1. Y3AlZn4Rh (I-42m): ML-r2SCAN plasma frequency 3.14 eV
2. Y2Sc2Pt2O (I4/mmm): ML-r2SCAN plasma frequency 3.15 eV